Rough figures, taken from calculations and perturbed at random.

In approximate r2SCAN meta-GGA, the [0 0 1] migration barrier associated with interstitial Sb diffusion in orthorhombic disilicon dinitride oxide (1+ charge state) is 0.7 eV.
Evaluating the interfacial segregation energy relative to bulk GaAs for substitutional O on the As site at the Al₀.₅Ga₀.₅As/GaAs(001) interface (1.56×10¹⁴ per cm²) with approximate HSE06 hybrid DFT gives about -1.1 eV.
Approximate HSE06 hybrid DFT puts the pairing energy (Fermi energy at mid-gap, > 0 is attractive) for C on the O site complexed with La on the Al site (CO–LaAl) in alpha-alumina (R-3c) at 0.8 eV.
We report the approximate r2SCAN meta-GGA relative energy E_rel at the arsenic site in the 1st atomic plane of GaAs (main interface site taken as zero) for N in place of As or P at the interface of In0.5Ga0.5P on GaAs(001) (1.56×10¹⁴ per cm²) as about 0.1 eV.
For a Σ7(123) grain boundary in Mo with P in hole 1 and Cl for its roomy atom, the approximate r2SCAN meta-GGA ΔE_seg per defect is about -1.9 eV.
We report the approximate r²SCAN+rVV10 with HSE06 band edges Schottky barrier Φ_p for TbHg(100)/Ca₂ZnN₂(001) (remark: this method failed a lab check: a barrier's change between two metals on one substrate; 4f levels left out) as about 1.20 eV.
The interfacial segregation energy relative to bulk In₀.₅Al₀.₅As for substitutional Sb on the As site at the In₀.₅Al₀.₅As/In₀.₅Ga₀.₅As(001) interface (1.44×10¹⁴ per cm²), according to approximate HSE06 hybrid DFT, is about -0.2 eV.
The value we adopt for the approximate HSE06 hybrid DFT pairing energy (neutral defects, > 0 is attractive) of a Hf vacancy defect complexed with H in an interstitial position (Vac_Hf–Hᵢ) in m-hafnium oxide (remark: the host may rearrange around v_Hf–H_i(0); the host may rearrange around v_Hf(0)) is 4.68 eV.
For P for Si in plane 2 (site 2, with 1 Ti and 4 Si as neighbours) at a contact of amorphous Ti0.50Si0.50 on Si, sample 26, we find the approximate r²SCAN (VASP, unrelaxed, k points: 2) segregation energy with respect to a bulk site to be about -0.34 eV.
Q: What is the approximate HSE06 + SOC hole barrier from CdSe into Zn₀.₂₅Cd₀.₇₅Se for the junction between cadmium selenide and Zn₀.₂₅Cd₀.₇₅Se on a (001) GaSb substrate? A: -0.02 eV.
The approximate r2SCAN meta-GGA number for the E_seg,min of lead in cobalt at 500 K is -1.46 eV.
Going by approximate r2SCAN meta-GGA, the E_b (solute–vacancy, positive = attractive) for vacancy-assisted diffusion of substitutional Co on Ti sites in hcp titanium (remark: The search reached its limit of time before it had tried every likely hop, so a lower path is likelier than usual) should be 0.2 eV.
The approximate r2SCAN meta-GGA prediction for the GB segregation free energy of Zr in Pt at 850 K is -0.04 eV.
If approximate r²SCAN+rVV10 with HSE06 band edges is used for zirconium monotelluride (10-10)/strontium pyrotantalate (010) (remark: this method failed a lab check: a barrier's change between two metals on one substrate), the resulting Schottky barrier Φ_n is about 1.10 eV.
